Approximate values from a learned model for real and hypothetical materials (not simulated directly):

Formula  Space group  Case  Theory  Lattice thermal conductivity [W m-1 K-1]
trigonal magnesium ruthenium oxide MgRu2O6  P-31m  absolute temperature 300 K  ML-DFT (r2SCAN)  6.4